Estimates for ideal, clean interfaces

formula & method & remark & ideal work of separation (W$_{sep}$) [J/m2] \\
\hline
CrSb(10-10) (P6$_{3}$/mmc) on a MgGeAs$_{2}$(100) (I-42d) substrate & ML-r2SCAN+rVV10 & this method failed a lab check: work of separation & 1.01 \\
InTe(111) (Fm-3m) on a Ta$_{2}$C(0001) (P-3m1) substrate & ML-r2SCAN+rVV10 & - & 2.48 \\
PdCu$_{3}$(111) (Pm-3m) on a Ni(110) (Fm-3m) substrate & ML-r2SCAN+rVV10 & - & 3.47 \\
K$_{2}$Se(110) (Fm-3m) on an AlGaN$_{2}$(010) (Pmc2$_{1}$) [wurtzite (10-10)] substrate & ML-r2SCAN+rVV10 & - & 0.97 \\
ZrRu(110) (Pm-3m) on a ScPt(110) (Pm-3m) substrate & ML-r2SCAN+rVV10 & - & 3.94 \\
TmIn$_{3}$(100) (Pm-3m) on a SrY$_{2}$O$_{4}$(001) (Pnma) substrate & ML-r2SCAN+rVV10 & this method failed a lab check: work of separation & 1.22 \\
Zr(0001) (P6$_{3}$/mmc) on a NaCl(110) (Fm-3m) substrate & ML-r2SCAN+rVV10 & this method failed a lab check: work of separation & 0.76 \\
VIr$_{3}$(111) (Pm-3m) on an InGaSb$_{2}$(100) (P-4m2) [zincblende (110)] substrate & ML-r2SCAN+rVV10 & this method failed a lab check: work of separation & 2.15 \\
Si(111) (Fd-3m) on a Ge(100) (Fd-3m) substrate & ML-r2SCAN+rVV10 & - & 2.09 \\
ZnCr$_{2}$O$_{4}$(110) (Fd-3m) on an InGaAs$_{2}$(112) (P-4m2) [zincblende (110)] substrate & ML-r2SCAN+rVV10 & - & 1.28 \\
Ni$_{3}$N(10-11) (P6$_{3}$22) on a Mo(110) (Im-3m) substrate & ML-r2SCAN+rVV10 & - & 4.81 \\
Y$_{2}$Si$_{2}$O$_{7}$(110) (C2/m) on a CuBS$_{2}$(101) (I-42d) substrate & ML-r2SCAN+rVV10 & - & 1.02 \\
Al(100) (Fm-3m) on a ZrW$_{2}$(111) (Fd-3m) substrate & ML-r2SCAN+rVV10 & - & 4.74 \\
BaPbO$_{3}$(001) (Imma) on a BN(110) (F-43m) substrate & ML-r2SCAN+rVV10 & - & 2.41 \\
Im-3m Cs(111) on R-3 ZnGeO3(0001) & ML-r2SCAN+rVV10 & this method failed a lab check: work of separation & 0.93 \\
I4/mcm Ta2B(001) on Pm-3n W(100) & ML-r2SCAN+rVV10 & - & 6.24 \\
Fm-3m Pd(100) on P2/c ZnWO4(110) & ML-r2SCAN+rVV10 & this method failed a lab check: work of separation & 1.39 \\
Pnma GdAlO3(100) on Cmc21 Gd3GaO6(110) & ML-r2SCAN+rVV10 & - & 1.99 \\
LiTl(110) [Pm-3m] on K2PtCl6(110) [Fm-3m] & ML-r2SCAN+rVV10 & this method failed a lab check: work of separation & 0.95 \\
Zr$_{2}$InN(0001) (P6$_{3}$/mmc) on a Zr$_{5}$Al$_{3}$C(0001) (P6$_{3}$/mcm) substrate & ML-r2SCAN+rVV10 & - & 3.51 \\
Cu(111) (Fm-3m) on an ErMg(100) (Pm-3m) substrate & ML-r2SCAN+rVV10 & - & 2.83 \\
HoRh(110) (Pm-3m) on a NbSi$_{2}$(0001) (P6$_{2}$22) substrate & ML-r2SCAN+rVV10 & - & 3.35 \\
Cu(110) (Fm-3m) on a Na$_{2}$Te(110) (Fm-3m) substrate & ML-r2SCAN+rVV10 & this method failed a lab check: work of separation & 1.07 \\
FeNi(101) (P4/mmm) on a CuS(0001) (P6$_{3}$/mmc) substrate & ML-r2SCAN+rVV10 & - & 2.7 \\
AuSn(0001) (P6$_{3}$/mmc) on a Ho(10-11) (P6$_{3}$/mmc) substrate & ML-r2SCAN+rVV10 & - & 3.24 \\
Fm-3m Au(111) on P42/nmc Nb4O5(100) & ML-r2SCAN+rVV10 & - & 2.96 \\
LaNi$_{2}$(110) (Fd-3m) on a Sc$_{2}$Te$_{3}$(001) (Fddd) substrate & ML-r2SCAN+rVV10 & this method failed a lab check: work of separation & 1.7 \\
P-3m1 Ta2C(10-10) on P63/mmc V2AlC(0001) & ML-r2SCAN+rVV10 & - & 6.23 \\
Cr$_{2}$AlC(0001) (P6$_{3}$/mmc) on a Nb(110) (Im-3m) substrate & ML-r2SCAN+rVV10 & - & 5.14 \\
ZrTe(10-11) (P-6m2) on a W$_{5}$Si$_{3}$(100) (I4/mcm) substrate & ML-r2SCAN+rVV10 & - & 2.5 \\
KAgO(101) (I4/mmm) on a ZnF$_{2}$(101) (P4$_{2}$/mnm) substrate & ML-r2SCAN+rVV10 & - & 0.81 \\
Y$_{4}$C$_{5}$(110) (Pbam) on a SrZnF$_{4}$(112) (I4$_{1}$/a) substrate & ML-r2SCAN+rVV10 & this method failed a lab check: work of separation & 1.68 \\